# Neural-network predictions for real and hypothetical materials

With ML-r2SCAN, we obtain for the Na₃PSe₃S(01-15) surface (R3c, no. 161) a γ_surf of 0.27 J m⁻².

With ML-r2SCAN, we obtain for Fe₄Ga₁₁ (P-1, no. 2) a shear modulus of 53 GPa.

Calculations on the (110) surface of RbK2SeF (Pna21) with ML-r2SCAN yield a γ_surf of 0.27 J m⁻².

With ML-HSE06, we obtain for Li2Ho3O4N (P21/m) (remark: 4f levels left out) a predicted E_g of 3.45 eV.

With an ML model of a dielectric-dependent hybrid+SOC, we obtain for the interface of PbTiO₃ with AgNbO₃ (substrate: SrTiO₃(001)) (remark: this method failed a lab check) an E_c(AgNbO₃) - E_c(PbTiO₃) of -0.50 eV.

With ML-HSE06, we obtain for magnesium tin nitride (R-3m, no. 166) a predicted E_g of 3.14 eV.

With ML-r2SCAN, we obtain for Ca₂Ni₁₆Zn (R3m, no. 160) a plasma frequency ω_p of 3.24 eV.

Calculations on Ta₄VB₆ (Cmmm, no. 65) with ML-r2SCAN yield an electron-phonon resistivity at 300 K of 13.1 μΩ cm.

With ML-r2SCAN, we obtain for Ti₃TeSO₁₂ (P2/c, no. 13) (remark: without LO-TO splitting) a highest Γ-point phonon frequency of 1095 1/cm.

With ML-r²SCAN+rVV10, we obtain for MnPSe3 (C2/m) (at 300 K) a lattice contribution to thermal conductivity in the isotopically pure limit of 3.4 W m-1 K-1.

With ML-r2SCAN, we obtain for the Ba₂La₃Al₁₀Ir₁₀(0 0 1) surface (P-42m, no. 111) a vacuum work function of 2.08 eV.

Calculations on the Au_Ga defect in ordered Ga₀.₁₂₅In₀.₈₇₅N (Cm, no. 8) (in the growth limit that most favours this defect) with ML-r²SCAN with HSE06 band edges (remark: further charges may be stable) yield a defect formation enthalpy with the Fermi energy at midgap of 4.07 eV.

With ML-r²SCAN+rVV10, we obtain for an Im-3m Li(110)/P-31c Nb₆O(0001) stack, coincidence cell 4 (remark: this method failed a lab check) an ideal work of separation of 2.11 J m⁻².

Calculations on double-layer Ni₂PTe₂ with ML-r²SCAN+rVV10 (remark: this method failed a lab check) yield a W_sep of 0.361 J m⁻².

Calculations on KEuPS₄ (Pnma, no. 62) with ML-r²SCAN and r²SCAN+rVV10 yield a clamped-ion dielectric permittivity ε(∞) of 4.53.

With ML-r2SCAN, we obtain for an amorphous SiO₂–HfO₂ dielectric stack incorporating a layer of Ac–Ba–O with cation fractions of 75% Ac and 25% Ba (remark: a learned potential made the glass; this method failed a lab check; the HfO2 is largely crystalline) a V_t shift of -0.826 V.

Calculations on Ba₄Be₂₈Cd₇HgTe₄₀ (P-1, no. 2) with ML-r²SCAN+rVV10 yield a bulk modulus K of 46.8 GPa.

With ML-r2SCAN, we obtain for amorphous Ga5Se95 (remark: a learned potential made the glass) a static dielectric constant of 8.8.

With ML-r²SCAN with HSE06's shift, we obtain for amorphous Si₀.₆₆Ca₀.₃₄O₁.₂₀₇N₀.₃₀₂ (remark: a learned potential made the glass; this method failed a lab check) a predicted Tauc gap energy E_T of 5.63 eV.

With ML-r2SCAN, we obtain for the AuGa₂–Si(110) interface, with interfacial In an areal energy density of the interface of 0.81 J m⁻².

Calculations on interstitial H in NiSnSbO6 (C2/c) with ML-HSE06 (remark: further charges may be stable) yield a (0/+) CTL above the VBM of 1.64 eV.

Calculations on a Pb(001)/WB(110) stack with ML-r²SCAN+rVV10 (remark: this method failed a lab check) yield an ideal work of separation of 1.39 J m⁻².

Calculations on amorphous Ge₃₇Ba₃₃Fe₃₀ with ML-r²SCAN with HSE06's shift (remark: a learned potential made the glass; this method failed a lab check) yield a predicted Tauc gap energy E_T of 1.92 eV.

Calculations on ScCo₃Ni₄Bi₄O₂₄ (P4₂nm, no. 102) with ML-PBEsol+U (remark: without LO-TO splitting) yield a highest Γ-point phonon frequency of 731 1/cm.

Calculations on amorphous Ge₀.₅₂Y₀.₃₁Ta₀.₁₇O₁.₂₄₁N₀.₄₅₉ with ML-r2SCAN (remark: a learned potential made the glass) yield a formation energy E_f of -2.26 eV/atom.

Calculations on the Ni_Al defect in ordered Ga₀.₂Al₀.₈P (Imm2, no. 44) with ML-r²SCAN with HSE06 band edges (remark: further charges may be stable) yield a (0/+) CTL above the VBM of 0.31 eV.

Calculations on caesium tetrachlorogallate (Pnma, no. 62) with ML-HSE06 yield a predicted E_g of 6.15 eV.

With an ML model of a dielectric-dependent hybrid+SOC, we obtain for the interface of Ag₀.₅Na₀.₅TaO₃ with NaSbO₃ (substrate: CaTiO₃(001)) (remark: this method failed a lab check) an E_v(Na₀.₅Ag₀.₅TaO₃) - E_v(NaSbO₃) of 1.72 eV.

With ML-r²SCAN+U, we obtain for ferric metaphosphate (Pnnm, no. 58) (remark: without LO-TO splitting) a highest Γ-point phonon frequency of 1345 1/cm.

Calculations on CaNbAsO₆ (P312, no. 149) with ML-r2SCAN yield a clamped-ion dielectric permittivity ε(∞) of 3.95.

Calculations on Hf₇Ta₂C₆Te₃ (P6₃/mcm, no. 193) with ML-r2SCAN yield a heat of formation of -0.90 eV/atom.

With ML-r2SCAN, we obtain for BaGaCu₂Si₄Ir₂ (Pbcm, no. 57) a shear modulus of 66 GPa.